CsSbAl2O6 (Cc); ML-r²SCAN (remark: without LO-TO splitting); maximum zone-center phonon frequency (no LO-TO splitting): 906 cm^-1
Sc6O11 (P1, no. 1); ML-r²SCAN+U, with HSE06's ε∞; static dielectric constant: 17
non-crystalline silver-sulfur (21 at.% Ag and 79 at.% S); ML-r²SCAN with HSE06's shift (remark: a learned potential made the glass; this method failed a lab check); predicted optical gap E_opt from Tauc extrapolation: 1.2 eV
Sr2Mn2Zn2As (C2/m, no. 12); ML-r²SCAN; ΔH_f: -0.4 eV/atom
AuSn on top of β-Ga2O3(-201); ML-r²SCAN with HSE06 band edges (remark: this method failed a lab check); Schottky barrier Φ_n: 0.6 eV
CaZr4S8 (R-3m, no. 166); ML-r²SCAN; bulk elastic modulus: 46 GPa
Bi2AsPd3Se4O2 (R-3m, no. 166); ML-r²SCAN+rVV10, from the Fermi surface; average Drude plasma frequency: 2.6 eV
Ti21Ge11 (Amm2), (031) surface; ML-r²SCAN; E_surf: 2.0 J m-2
Ti4Ru2Pt3 (Cmmm, no. 65), neutral Ru-site vacancy, Ru-rich limit; ML-r²SCAN; formation energy: 1.8 eV
Ba4Mn2NbSbO11F(010) (Cmc21, no. 36); ML-r²SCAN; ionization potential (IP): 2.8 eV
Mn2Fe11Ga3 (P4/mmm, no. 123); ML-r²SCAN; bulk elastic modulus: 139 GPa
CaMg2 on top of 6H-SiC(0001); ML-r²SCAN; areal energy density of the interface: 1.3 J m-2
Mg-terminated cubic perovskite-structured KMgF3(001)/Ir(001) interface; ML-r²SCAN+rVV10 with HSE06 band edges; Schottky barrier Φ_n: 5.4 eV
Bi2MoO4(TeO3)2 (C2/c, no. 15); ML-r²SCAN and r²SCAN+rVV10; static dielectric constant: 27
amorphous CaMgO2 on Si3Ge; ML-r²SCAN with hybrid band edges (remark: a learned potential made the glass; this method failed a lab check); electron tunneling barrier: 1.6 eV
Mo2N on top of c-BN(110); ML-r²SCAN with HSE06 band edges (remark: this method failed a lab check); Schottky barrier Φ_n: 3.3 eV